{"compound": "amorphous SiO2/HfO2 with an oxide layer of 50% Ga and 50% Ti", "method": "ML-r2SCAN", "remark": "a learned potential made the glass; this method failed a lab check; the HfO2 is largely crystalline", "threshold shift [V]": 0.046}
{"compound": "amorphous SiO2/HfO2 with an oxide layer of 75% Ce and 25% Sc", "method": "ML-r2SCAN", "remark": "a learned potential made the glass; this method failed a lab check; the HfO2 is largely crystalline", "threshold shift [V]": -0.438}
{"compound": "amorphous SiO2/HfO2 with an oxide layer of 50% Dy and 50% Gd", "method": "ML-r2SCAN", "remark": "a learned potential made the glass; this method failed a lab check; the HfO2 is largely crystalline", "threshold shift [V]": -0.416}
{"compound": "amorphous SiO2/HfO2 interface modified by an oxide layer of 75 at.% B and 25 at.% Mg on a cation basis", "method": "ML-r2SCAN", "remark": "a learned potential made the glass; this method failed a lab check; the HfO2 is largely crystalline", "threshold shift [V]": -0.269}